Learned estimates of DFT results (not first-principles results):

ML-r²SCAN+rVV10 gives PtRh$_8$ (Cmcm, no. 63) a bulk modulus K of 296 GPa.